| crystal | symmetry | method | result |
|---|---|---|---|
| Sr-Pd-Bi compound SrPdBi3 | No. 63 | ML-DFT (r2SCAN) | ratio of absorption cross-section to particle volume for a small sphere suspended in water at wavelengths of 700 to 1350 nm 5.28 μm²/μm³ |
| ZrRh6P4 (zirconium rhodium phosphide) | No. 187 | ML-DFT (r2SCAN) | universal anisotropy 0.204 |
| SrZnF4 (strontium zinc fluoride) | No. 14 | ML-r2SCAN shifted to the HSE06 gap | Δn(λ → ∞) 0.0141 |
| Pt3Zn2Sb2 (platinum zinc antimonide) | No. 2 | ML-DFT (r2SCAN) | formation energy with SOC -0.37 eV atom⁻¹ |
| Ba2Sr9CaGe6 | Pmc21 | ML-DFT (r2SCAN) | magnitude of dh 1.13 pC/N |
| Ge2TeSeO10 | No. 9 | ML-DFT (r2SCAN) | largest energy harvesting figure of merit e31,f²/ε 0.67 GPa |
| SrTiSi3O9 | P-6c2 | ML-hybrid DFT (HSE06) | birefringence δ 0.023 |
| La-Pt-Ga compound La2Pt5Ga4 | No. 69 | ML-DFT (r2SCAN) | lowest principal unscreened plasma frequency 2.64 eV |